Estimated by a model fitted to DFT

compound; space group; case; functional; result
4H-SiC; -; titanium replacing a silicon atom beside tin substituting for silicon; surrogate HSE06; binding energy of the 0 complex -0.01 eV
monoclinic HfO2; P21/c; Te at a site normally held by O and the Ta_Hf substitutional defect side by side; ML-predicted HSE06; binding energy (positive if they attract) (Ta_Hf(+1) + Te_O(0) → Ta_Hf–Te_O(+1)) 0.4 eV
diamond cubic Si; Fd-3m; Re occupying one Si site and O at an interstitial site side by side; ML-estimated HSE06; binding energy, neutral complex from neutral partners 0.37 eV
wurtzite GaN; -; Zr substituting for Ga in the first coordination shell of interstitial Ga; ML-HSE06; charge-neutral pair binding energy 0.74 eV